Estimated by a model fitted to DFT

According to surrogate HSE06, the nearest-neighbour configuration of substitutional As on the Hf site and In substituting for Hf in hafnon (HfSiO4) has a fixed-charge binding energy for As_Hf(-3) + In_Hf(-1) → As_Hf–In_Hf(-4) of -0.75 eV.
According to ML-HSE06, B on Mg's site next to Fe on Mg's site in rock-salt MgO has an energy gain upon B_Mg(+1) + Fe_Mg(0) → B_Mg–Fe_Mg(+1) of 0.63 eV.
At the surrogate HSE06 level, an As_N substitution paired with Br at a N site in wurtzite GaN shows a neutral-state association energy of 0.17 eV.
According to ML-predicted r2SCAN, Sn_Ca + V_Ca complex in the -2 charge state in CaF2 (fluorite-type) has a migration barrier of 2.06 eV.
At the ML-estimated r2SCAN level, vacancy-mediated C_O (V_O partner) [0] in SnO (space group P4/nmm) (tetragonal) shows a hopping barrier for long-range diffusion of 1.52 eV.
At the ML-estimated HSE06 level, Na at a site normally held by Mo paired with the Sn-on-Mo substitution at nearest-neighbour distance in 2H-MoS2 (space group P63/mmc) (remark: shallow levels aren't counted) shows a transition level above valence band (-1/-2) of 0.48 eV.
At the ML-predicted HSE06 level, B on Ga's site next to interstitial Mn in zinc-blende GaAs shows a binding energy, neutral complex from neutral partners of 0.21 eV.
According to surrogate HSE06, the nearest-neighbour configuration of Sr at a site normally held by Al and the N_O substitutional defect in α-Al2O3 (remark: shallow levels aren't counted) has a ε(0/-1) − E_V of 2.59 eV.
According to ML-estimated HSE06, a single Ca atom replacing Zn with P substituting for Ga as its nearest neighbour in InGaZnO4 (space group P2/m) (an ordered alloy) (remark: shallow levels aren't counted) has a E(+2/0) − E_VBM of 2.89 eV.
At the ML-HSE06 level, an aluminum atom occupying a hafnium site next to silicon on the zirconium site in Hf0.5Zr0.5O2 in hafnia's polar orthorhombic form, with Hf and Zr in alternate (001) planes (remark: shallow levels aren't counted) shows a ε(0/-1) above the valence band maximum of 1.13 eV.
According to ML-predicted r2SCAN, the +1 state of Co_i in GaSb (space group F-43m) (zinc-blende) has a diffusion barrier of 0.4 eV.
According to surrogate HSE06, Ag on Ga's site next to interstitial H in CuAu-I ordered InGaAs2 (space group P-4m2) (an ordered alloy) has an equilibrium binding energy at mid-gap of 0.99 eV.
At the ML-estimated HSE06 level, Te atom at an interstitial site with charge 0 in La2O3 (space group P-3m1) (hexagonal) shows a migration barrier of 0.73 eV.
According to ML-r2SCAN, Sn in interstitial configuration in charge state +2 in TiO2 (space group I41/amd) (anatase) has a migration barrier of 1.19 eV.
According to estimated HSE06, the F_i defect immediately neighbouring Pd substituting for Si in silicon (remark: shallow levels aren't counted) has a 0/-1 ionization level above the VBM of 0.87 eV.
According to ML-HSE06, W on Zn's site next to a vacancy of Zn in cubic ZnS has a charge-conserving binding energy for W_Zn(+1) + v_Zn(-2) → W_Zn–v_Zn(-1) of 1.06 eV.